Machine-learning estimates, not calculations

rhombohedral MgAl2Se4(0001) deposited on hexagonal Si3N4(0001)
functional: ML-r2SCAN+rVV10
work of separation: 0.44 J/m²

P42/mnm GeO2(101) on P6322 BaAl2O4(0001)
functional: ML-r2SCAN+rVV10
work of separation: 2.13 J/m²

cubic TmMg(100) deposited on hexagonal Tb(10-10)
functional: ML-r2SCAN+rVV10
work of separation: 2.29 J/m²

Cmc21 WP2(010) on C2/m ZnV2O6(001)
functional: ML-r2SCAN+rVV10
remark: this method failed a lab check: work of separation
work of separation: 0.74 J/m²

cubic LaNi2(110) deposited on trigonal MgI2(0001)
functional: ML-r2SCAN+rVV10
remark: this method failed a lab check: work of separation
work of separation: 0.35 J/m²

Cd(0001) on W-ended WC(0001) (tungsten carbide structure)
functional: ML-r2SCAN+rVV10
remark: this method has passed no lab check, and failed one on pairs that react
work of separation: 2.4 J/m²

hexagonal Ru(0001) deposited on hexagonal YSF(0001)
functional: ML-r2SCAN+rVV10
remark: this method failed a lab check: work of separation
work of separation: 0.72 J/m²

Fd-3m LaRh2(110) on Fm-3m ZrB12(100)
functional: ML-r2SCAN+rVV10
work of separation: 3.64 J/m²

hexagonal LaZn5(10-10) deposited on layered perovskite Ca3Ti2O7(100)
functional: ML-r2SCAN+rVV10
remark: this method failed a lab check: work of separation
work of separation: 1.13 J/m²

CsCl-type TiRe(110) deposited on tetragonal ZrAl3(101)
functional: ML-r2SCAN+rVV10
work of separation: 4.03 J/m²

orthorhombic CaSnO3(001) deposited on palmierite-type Ba3V2O8(01-12)
functional: ML-r2SCAN+rVV10
work of separation: 1.25 J/m²

CrB-type TaB(111) deposited on tetragonal MgF2(110)
functional: ML-r2SCAN+rVV10
remark: this method failed a lab check: work of separation
work of separation: 0.86 J/m²